Machine-learning estimates, not calculations

According to ML-r2SCAN+rVV10, P63/mmc Nb2GaC(0001) on R3m KBrO3(11-20) (remark: this method failed a lab check: work of separation) has a work per unit area to separate the interface into two free surfaces of 7.14 J m⁻².